Estimated by a model fitted to DFT

## P4/mmm PdHg(101) on P-3m1 SrZn2P2(0001)
ML-predicted r2SCAN+rVV10 results
remark: this method failed a lab check: work of separation
work of separation: 1.33 J/m²

## TiAl(101) coating on W₂C(101) (ζ-Fe2N type)
ML-predicted r2SCAN+rVV10 results
remark: this method has passed no lab check, and failed one on pairs that react
work of separation: 4.41 J/m²